Formula	Symmetry	Case	Theory	Remark	Result
Ba<sub>2</sub>Mg<sub>6</sub>AgGa	#166	-	ML-r²SCAN	-	predicted electronic band gap 0.00 eV
(311) Hf<sub>3</sub>Co surface	#123	-	ML-r²SCAN	-	workfunction 3.73 eV
FePd<sub>2</sub>Pt	#123	-	ML-r²SCAN	-	unscreened plasma frequency 5.89 eV
(110) HfIrSb surface	#216	from the bulk band edges	ML-HSE06	-	ionization potential 4.39 eV
La5YGe4	R-3	-	ML-r²SCAN	-	G 26.3 GPa
amorphous (La<sub>2</sub>O<sub>3</sub>)<sub>0.79</sub>(B<sub>2</sub>O<sub>3</sub>)<sub>0.13</sub>(Y<sub>2</sub>O<sub>3</sub>)<sub>0.08</sub>	-	-	ML-r²SCAN	a learned potential made the glass	low-frequency dielectric constant 24.0
Ba<sub>4</sub>Np<sub>2</sub>GeP<sub>2</sub>O<sub>7</sub>	#2	-	ML-r²SCAN	-	valence-band hole effective mass 2.54 m0
(111) KRhIn<sub>2</sub> surface	#129	-	ML-r2SCAN+rVV10	-	workfunction 3.06 eV
Sb	#166	dilute Ga dopant	ML-r2SCAN+rVV10	-	enthalpy of solution from the pure element 0.24 eV
YZn(110)/TiO<sub>2</sub>(101) [I4<sub>1</sub>/amd]	-	-	ML-r2SCAN+rVV10 with HSE06 band edges	this method failed a lab check	n-SBH 0.08 eV
amorphous (Al<sub>2</sub>O<sub>3</sub>)<sub>0.57</sub>(Ta<sub>2</sub>O<sub>5</sub>)<sub>0.22</sub>(Y<sub>2</sub>O<sub>3</sub>)<sub>0.21</sub>	-	-	an ML model of a learned potential	-	dens. 4.92 g cm⁻³
Pt(111)/MgSe(100)	-	-	ML-r2SCAN+rVV10 with HSE06 band edges	this method failed a lab check	n-SBH 0.78 eV